Machine-learning estimates, not calculations

surrogate r2SCAN+rVV10 predicts that a tetragonal CaMoO4(001)/ReO3-type ScF3(100) junction has a work of separation W_sep of 0.8 J m⁻².
surrogate r2SCAN+rVV10 gives Al(001) bonded to Na2O(110) (remark: this method failed a lab check: a work of adhesion's change between two substrates) a work of separation W_sep of 1.5 J m⁻².
surrogate r2SCAN+rVV10 gives Sr(111) bonded to LiAlO2(100) (remark: this method failed a lab check: a work of adhesion's change between two substrates) a work of separation W_sep of 0.4 J m⁻².
surrogate r2SCAN+rVV10 predicts that an orthorhombic Nb3B4(001)/orthorhombic PbCl2(001) junction (remark: this method failed a lab check: work of separation) has a work of separation W_sep of 1.5 J m⁻².
surrogate r2SCAN+rVV10 predicts that a double perovskite Ca3WO6(10-1)/cubic CsPbF3(110) junction has a work of separation W_sep of 1 J m⁻².
surrogate r2SCAN+rVV10 predicts that a hexagonal WB2(0001)/tetragonal CrO2(101) junction has a work of separation W_sep of 4.2 J m⁻².
surrogate r2SCAN+rVV10 gives a cubic Laves phase YRh2(100)/M-LiTa3O8(110) junction (remark: this method failed a lab check: work of separation) a work of separation W_sep of 1.4 J m⁻².
surrogate r2SCAN+rVV10 gives a hexagonal V2AlC(0001)/rhombohedral YOF(0001) junction (remark: this method failed a lab check: work of separation) a work of separation W_sep of 0.8 J m⁻².
surrogate r2SCAN+rVV10 predicts that Pn-3m Ag2O(110) on P-3m1 La2O2S(01-11) has a work of separation W_sep of 1.4 J m⁻².
surrogate r2SCAN+rVV10 gives a zinc-blende AgI(110)/half-Heusler NbFeSb(110) junction a work of separation W_sep of 1.2 J m⁻².
surrogate r2SCAN+rVV10 predicts that a cubic FeRh(100)/orthorhombic LaAsTe(101) junction (remark: this method failed a lab check: work of separation) has a work of separation W_sep of 2 J m⁻².
surrogate r2SCAN+rVV10 gives Fm-3m Co2MnSi(110) on Fm-3m Al(100) a work of separation W_sep of 3.4 J m⁻².
surrogate r2SCAN+rVV10 gives Cmcm CrB(010) on I-4 ZnAl2Se4(001) (remark: this method failed a lab check: work of separation) a work of separation W_sep of 1.9 J m⁻².
surrogate r2SCAN+rVV10 predicts that a hexagonal Hf5Ge3(10-10)/orthorhombic perovskite YScO3(001) junction (remark: this method failed a lab check: work of separation) has a work of separation W_sep of 2.8 J m⁻².
surrogate r2SCAN+rVV10 predicts that a Td-TaIrTe4(001)/A15 Nb3Te(111) junction has a work of separation W_sep of 1.7 J m⁻².
surrogate r2SCAN+rVV10 gives Pm-3m YbIn(110) on Fm-3m Rh(110) a work of separation W_sep of 3.9 J m⁻².
surrogate r2SCAN+rVV10 gives a cubic Laves phase MgCu2(110)/tetragonal ZnCN2(110) junction (remark: this method failed a lab check: work of separation) a work of separation W_sep of 1.1 J m⁻².
surrogate r2SCAN+rVV10 gives a tetragonal Hf5Te4(100)/rhombohedral NaHoS2(0001) junction (remark: this method failed a lab check: work of separation) a work of separation W_sep of 0.3 J m⁻².
surrogate r2SCAN+rVV10 gives a trirutile-type MgTa2O6(100)/orthorhombic Te2SO7(010) junction a work of separation W_sep of 0.5 J m⁻².
surrogate r2SCAN+rVV10 predicts that an orthorhombic Ni2Si(100)/cubic Mo3Ga(110) junction has a work of separation W_sep of 4.5 J m⁻².
surrogate r2SCAN+rVV10 predicts that a tetragonal BaSe3(001)/hexagonal CdSe(11-20) junction has a work of separation W_sep of 0.5 J m⁻².
surrogate r2SCAN+rVV10 gives P4/mmm FePt(001) on Pnma SnSe(100) (remark: this method failed a lab check: work of separation) a work of separation W_sep of 2 J m⁻².
surrogate r2SCAN+rVV10 predicts that a hexagonal YSi2(11-20)/orthorhombic Cs2Se3(110) junction (remark: this method failed a lab check: work of separation) has a work of separation W_sep of 0.8 J m⁻².
surrogate r2SCAN+rVV10 predicts that I4/m Ta4N5(001) on Cmcm VB(010) has a work of separation W_sep of 3.2 J m⁻².
surrogate r2SCAN+rVV10 predicts that a body-centered cubic Mo(110)/rhombohedral NaInS2(10-11) junction (remark: this method failed a lab check: work of separation) has a work of separation W_sep of 2.1 J m⁻².
surrogate r2SCAN+rVV10 predicts that I4/mcm W2B(001) on Fm-3m TbN(100) (remark: this method failed a lab check: work of separation) has a work of separation W_sep of 3.3 J m⁻².
surrogate r2SCAN+rVV10 predicts that a β-Co(100)/orthorhombic PdSi(101) junction has a work of separation W_sep of 3.7 J m⁻².
surrogate r2SCAN+rVV10 predicts that a P-AuBr(001)/cubic ZnTe(110) junction has a work of separation W_sep of 0.2 J m⁻².
surrogate r2SCAN+rVV10 predicts that R-3m Bi2GeTe4(0001) on Fd-3m C(111) has a work of separation W_sep of 1 J m⁻².
surrogate r2SCAN+rVV10 predicts that Cmcm CaAg(001) on Pm-3m KTaO3(110) (remark: this method failed a lab check: work of separation) has a work of separation W_sep of 1.6 J m⁻².
surrogate r2SCAN+rVV10 predicts that Pm-3m CuAu3(110) on P213 RuSi(100) (remark: this method failed a lab check: work of separation) has a work of separation W_sep of 2.8 J m⁻².
surrogate r2SCAN+rVV10 gives a monoclinic Pd5B2(100)/orthorhombic Ir2Si(010) junction a work of separation W_sep of 3.6 J m⁻².